GdSc3(BO3)4 (R32) was studied in ML-r2SCAN (remark: without LO-TO splitting), where its top zone-centre optical mode equals 1306 cm⁻¹.

Within ML-HSE06, the S_F defect in C32H28F6N8O4Zn (P-1) (remark: further charges may be stable) is found to have a (-1/0) defect level above the top of the valence band of 2.20 eV.

the Pb(111)/LiTaO3(11−20) interface was studied in ML-r2SCAN+rVV10 with HSE06 band edges, where its n-type Schottky barrier equals 0.94 eV.

Sb-As-Se-Zn glass (26 at.% As, 26 at.% Se and 21 at.% Zn, balance Sb) was studied in ML-r2SCAN with HSE06's shift (remark: a learned potential made the glass; this method failed a lab check), where its predicted Tauc band gap equals 0.74 eV.

Within ML-r2SCAN, the Nb–Co exchange defect in Ti4NbCo5 (R-3m) (charge: 0) is found to have a swap energy ΔE_swap for two nearby atoms of 1.36 eV.

Within ML-r2SCAN, Mg4Mn3GaFe5 (P4/mmm) is found to have a predicted band-gap energy of 0.00 eV.

Within ML-r2SCAN+rVV10, C11H10BrNO2 (P2_1) is found to have a me* of 6.3 m0.

an InxAl1−xSb (x = 0.0625)/InxAl1−xAs (x = 0.8125) heterostructure, strained to In0.3125Ga0.6875Sb (001) was studied in ML-HSE06+SOC (remark: this method failed a lab check), where its Ec(In0.8125Al0.1875As) - Ec(In0.0625Al0.9375Sb) equals -1.26 eV.

Within ML-r2SCAN+U, Mn(TlF4)2(0 0 1) (Pnma) is found to have a valence band maximum below the vacuum level of 8.34 eV.

Within ML-r2SCAN+rVV10, aluminum lanthanum silicon hafnium oxide glass (Al0.29La0.28Si0.24Hf0.19O1.715) (remark: a learned potential made the glass) is found to have an E_form of -3.45 eV/atom.

The neutral V_Pd defect in Ca3Pd2 (R-3) (Pd-rich) was studied in ML-r2SCAN, where its formation energy equals 1.56 eV.

a-HfO2 covered by crystalline Mo3Pd, interfacial oxygen 2 nm⁻² was studied in ML-r2SCAN (remark: a learned potential made the glass), where its unrelaxed interfacial separation energy per unit area equals 2.71 J m⁻².

MgH2(100) covered by BaNiF6(10-10) was studied in ML-r2SCAN+rVV10 (remark: this method failed a lab check), where its ideal work of separation (W_sep) equals 1.78 J m⁻².

Within ML-HSE06+SOC, a Si0.25Ge0.6875Sn0.0625/Al0.9375Ga0.0625As0.5P0.375Sb0.125 heterostructure, strained to GaAs (001) (remark: this method failed a lab check) is found to have an Ec(Al0.9375Ga0.0625As0.5P0.375Sb0.125) - Ec(Si0.25Ge0.6875Sn0.0625) of -0.15 eV.

Te-Si-Ti-O glass (cation ratio Te:Si:Ti = 49:27:24) was studied in ML-r2SCAN with HSE06's shift (remark: a learned potential made the glass; this method failed a lab check), where its predicted Tauc band gap equals 3.76 eV.

Within ML-r2SCAN, a-HfSiO4 covered by Ca3Mn, interfacial oxygen 4.5 nm⁻² (remark: a learned potential made the glass; this method failed a lab check) is found to have an effective work function of 3.71 eV.

Within ML-r2SCAN, Co2Ga2Ge (P-3m1) is found to have a plasma frequency of 4.72 eV.

S2AlSi3 (Fmmm) was studied in ML-r2SCAN+rVV10, where its predicted band-gap energy equals 0.11 eV.

ZrHfON glass (21.2 at.% Zr, 19.6 at.% Hf, 14.2 at.% O and 45 at.% N) was studied in ML-r2SCAN with HSE06's shift (remark: a learned potential made the glass; this method failed a lab check), where its predicted Tauc band gap equals 2.75 eV.

Within ML-r2SCAN+D3, amorphous Ge25Ga6As8Se61 (remark: a learned potential made the glass) is found to have a predicted band gap excluding tail states of 1.64 eV.

Within ML-HSE06, SrF3 (R-3c) is found to have a predicted band-gap energy of 3.15 eV.

Within ML-r2SCAN, a dilute Ga impurity in Bi (Fm-3m) is found to have a solution energy relative to the elemental solute of 0.43 eV.

SrMnSbF (P4mm) was studied in ML-r2SCAN and HSE06, where its total (electronic + ionic) dielectric constant equals 14.2.

Within ML-r2SCAN+rVV10, LaZrSiON glass (31.2 at.% La, 6.4 at.% Zr, 5.1 at.% Si, 32.1 at.% O and 25.2 at.% N) (remark: a learned potential made the glass) is found to have a Young's modulus (Y) of 83 GPa.